Values estimated by a neural network for possibly hypothetical materials.

Q: What does ML-r²SCAN+rVV10 give for amorphous Al67Si33 oxynitride with 32% N (remark: a learned potential made the glass)?
A: The average cation coordination number is 4.26.

Task: estimate the ML-r²SCAN+rVV10 result for a-Zr0.82La0.18OxNy (N/(N+O) = 0.5) (remark: a learned potential made the glass).
Answer: average cation coordination number 5.91

Q: What does ML-r²SCAN+rVV10 give for amorphous C41Ba36Mg16Hf7 oxynitride with 8% N (remark: a learned potential made the glass)?
A: The average cation coordination number is 5.42.

Task: estimate the ML-r²SCAN+rVV10 result for a-Al0.71Nb0.17Ti0.12O1.73 (remark: a learned potential made the glass).
Answer: average cation coordination number 4.98

Task: estimate the ML-r²SCAN+rVV10 result for a-Al0.63Si0.37OxNy (N/(N+O) = 0.26) (remark: a learned potential made the glass).
Answer: average cation coordination number 4.26

Q: What does ML-r²SCAN+rVV10 give for a-Zn0.68Ga0.19In0.07Si0.06O1.19 (remark: a learned potential made the glass)?
A: The average cation coordination number is 4.30.

Q: What does ML-r²SCAN+rVV10 give for a-Zr0.47Ti0.39Sc0.12Al0.02O1.93 (remark: a learned potential made the glass)?
A: The average cation coordination number is 6.16.

Task: estimate the ML-r²SCAN+rVV10 result for amorphous Nb45Ta31Zr24 oxide (remark: a learned potential made the glass).
Answer: average cation coordination number 5.82

Q: What does ML-r²SCAN+rVV10 give for a-Sn0.49In0.39Mg0.12O1.685 (remark: a learned potential made the glass)?
A: The average cation coordination number is 5.71.

Task: estimate the ML-r²SCAN+rVV10 result for a-Pb0.58Y0.3Al0.12O1.21 (remark: a learned potential made the glass).
Answer: average cation coordination number 4.67

Task: estimate the ML-r²SCAN+rVV10 result for a-Si0.51Na0.49OxNy (N/(N+O) = 0.48) (remark: a learned potential made the glass).
Answer: average cation coordination number 4.49

Q: What does ML-r²SCAN+rVV10 give for a-Pb0.88Al0.12O1.06 (remark: a learned potential made the glass)?
A: The average cation coordination number is 4.21.

Q: What does ML-r²SCAN+rVV10 give for a-La0.44Ta0.42Hf0.14O1.99 (remark: a learned potential made the glass)?
A: The average cation coordination number is 6.58.

Q: What does ML-r²SCAN+rVV10 give for amorphous Zr59P41 oxide (remark: a learned potential made the glass)?
A: The average cation coordination number is 5.35.

Q: What does ML-r²SCAN+rVV10 give for a-Hf0.59Zr0.33Al0.08O1.96 (remark: a learned potential made the glass)?
A: The average cation coordination number is 6.34.

Task: estimate the ML-r²SCAN+rVV10 result for a-Si0.33La0.26Sr0.23Sc0.18O1.55 (remark: a learned potential made the glass).
Answer: average cation coordination number 5.77

Q: What does ML-r²SCAN+rVV10 give for amorphous Ca74Ta26 oxide (remark: a learned potential made the glass)?
A: The average cation coordination number is 5.83.

Q: What does ML-r²SCAN+rVV10 give for a-Sn0.87Ga0.13O1.935 (remark: a learned potential made the glass)?
A: The average cation coordination number is 5.77.

Q: What does ML-r²SCAN+rVV10 give for a-In0.55Sn0.38Si0.07O1.725 (remark: a learned potential made the glass)?
A: The average cation coordination number is 5.63.

Task: estimate the ML-r²SCAN+rVV10 result for a-Zr0.41Ta0.32Lu0.14Hf0.13O2.09 (remark: a learned potential made the glass).
Answer: average cation coordination number 6.28

Task: estimate the ML-r²SCAN+rVV10 result for a-Hf0.88La0.07Si0.05O1.965 (remark: a learned potential made the glass).
Answer: average cation coordination number 6.35

Task: estimate the ML-r²SCAN+rVV10 result for a-Hf0.56P0.31Si0.13O2.155 (remark: a learned potential made the glass).
Answer: average cation coordination number 5.18

Q: What does ML-r²SCAN+rVV10 give for amorphous Al61Mg27Si12 oxide (remark: a learned potential made the glass)?
A: The average cation coordination number is 4.50.

Q: What does ML-r²SCAN+rVV10 give for a-B0.36Si0.28Ca0.23Al0.13O1.525 (remark: a learned potential made the glass)?
A: The average cation coordination number is 4.24.